Learned estimates of DFT results for real and hypothetical materials:

When Cs4IrO4 (C2/m, No. 12) is calculated with ML-DFT (r2SCAN) (remark: without LO-TO splitting), the highest Γ-point phonon frequency is 683 1/cm.

We ran ML-r2SCAN+U on FeZr2NbO8 (C2/m, No. 12) (remark: without LO-TO splitting) and found that its highest Γ-point phonon frequency is 813 1/cm.

We ran ML-DFT (r2SCAN) on YBi3V4Se16 (C222, No. 21) (remark: without LO-TO splitting) and found that its highest Γ-point phonon frequency is 365 1/cm.

When Rb2Ni2O3 (P2_1/c, No. 14) is calculated with ML-DFT (r2SCAN) (remark: without LO-TO splitting), the highest Γ-point phonon frequency is 685 1/cm.

When La2CrTaO7 (Imma) is calculated with ML-r2SCAN+U (remark: without LO-TO splitting), the highest Γ-point phonon frequency is 802 1/cm.

When MgZnOS (R3m) is calculated with ML-r2SCAN+rVV10 (remark: without LO-TO splitting), the highest Γ-point phonon frequency is 521 1/cm.

When SrCa6MnSb4P (P2_1, No. 4) is calculated with ML-r2SCAN+rVV10 (remark: without LO-TO splitting), the highest Γ-point phonon frequency is 290 1/cm.

We ran ML-r2SCAN+rVV10 on Mg4Te3S (R3m, No. 160) (remark: without LO-TO splitting) and found that its highest Γ-point phonon frequency is 341 1/cm.

When Sr2In7GeIr4 (Cmmm, No. 65) is calculated with ML-DFT (r2SCAN) (remark: without LO-TO splitting), the highest Γ-point phonon frequency is 221 1/cm.

We ran ML-DFT (r2SCAN) on Mg2Ir5O12 (P-1) (remark: without LO-TO splitting) and found that its highest Γ-point phonon frequency is 705 1/cm.

We ran ML-hybrid DFT (HSE06) on Li2AuTaO4 (P-42m) (remark: without LO-TO splitting) and found that its highest Γ-point phonon frequency is 854 1/cm.

We ran ML-PBE0 on RbGaTi2O6 (R-3, No. 148) (remark: without LO-TO splitting) and found that its highest Γ-point phonon frequency is 758 1/cm.

When ferroelectric potassium dihydrogen phosphate is calculated with ML-DFT (r2SCAN) (remark: without LO-TO splitting), the highest Γ-point phonon frequency is 2729 1/cm.

We ran ML-r2SCANh on Ba2SrAu6O12 (P-1, No. 2) (remark: without LO-TO splitting) and found that its highest Γ-point phonon frequency is 699 1/cm.

We ran ML-DFT (r2SCAN) on Am2WO6 (P321, No. 150) (remark: without LO-TO splitting) and found that its highest Γ-point phonon frequency is 790 1/cm.

We ran ML-r2SCANh on Ag2PtO3 (Cm) (remark: without LO-TO splitting) and found that its highest Γ-point phonon frequency is 638 1/cm.